Estimates, from a fitted model

Columns: ML-estimated fundamental gap [eV]; ML-estimated volume per atom [Å³/atom]
Sb0.95Ga0.05TeRh 0.48 21.9
In₈.₃₂Bi₁₇.₆₈S₃₈ 1.31 24.2
BeTe0.55Se0.35S0.05O0.05 2.43 19.12
YP₂LaO₈ 8.05 12.44
NdCuSeS 1.94 20.9
TiCuBi₂O₆ 2.08 13.05
Pb₀.₉Sr₀.₁Te 0.44 33.6
Hg₀.₆₁Fe₀.₃₉S 1.18 21.9
Ag₀.₉₆Cu₀.₀₄AlTe₂ 2.21 29.5
Ga0.3HgIn1.7Se4 1.48 27.6
SrPSe2.82S0.18 2.69 26.5
ZnSc2Te4 0.59 29.0
Y3BrO4 5.70 16.80
CsBaSbS₄ 2.74 31.5
CsSb₂O₆ 3.01 15.77
Zr0.97Hf0.03S2 1.80 22.5
CsHoGeO₄ 5.36 17.29
CuInS1.1Se0.9 1.22 22.5
Ba₄HfP₄ 1.13 32.0
CoS₀.₅₇O₀.₄₃ 1.17 12.96
Rb₀.₈₅Li₀.₁₅I 5.45 45.5
Sr₀.₉₇Ca₀.₀₃Al₂O₄ 6.74 13.74
NiGeN₂ 1.83 10.12
hexagonal CdSe₀.₉S₀.₁ (P6₃mc, No. 186) 1.76 27.7